Estimates for ideal, clean interfaces

We ran ML-r2SCAN+rVV10 on a film of hexagonal MgB2 (10-11) on cubic Li2Te (111) (remark: this method failed a lab check: work of separation) and found that its work of separation per unit area is 0.56 J/m2.
We ran ML-r2SCAN+rVV10 on Pm-3m HoTl(100) on Im-3m W(110) and found that its work of separation per unit area is 3.54 J/m2.
We ran ML-r2SCAN+rVV10 on a film of tetragonal SnO (001) on tetragonal LiOH (001) and found that its work of separation per unit area is 0.17 J/m2.
When Pnma BaCl2(001) on P21/c La2SiO5(10-1) is calculated with ML-r2SCAN+rVV10, the work of separation per unit area is 0.78 J/m2.
We ran ML-r2SCAN+rVV10 on a film of α-Pt2Si (101) on tetragonal BaS3 (100) (remark: this method failed a lab check: work of separation) and found that its work of separation per unit area is 1.21 J/m2.
When Cd (0001)/WO3 (−101) is calculated with ML-r2SCAN+rVV10 (remark: this method failed a lab check: a work of adhesion's change between two substrates), the interface separation energy is 0.57 J/m2.
When a film of cubic LiBr (110) on pyrochlore Ca2Ta2O7 (110) is calculated with ML-r2SCAN+rVV10, the work of separation per unit area is 0.61 J/m2.
When Pm-3m TmMg(100) on P-6m2 WC(10-10) is calculated with ML-r2SCAN+rVV10, the work of separation per unit area is 4.09 J/m2.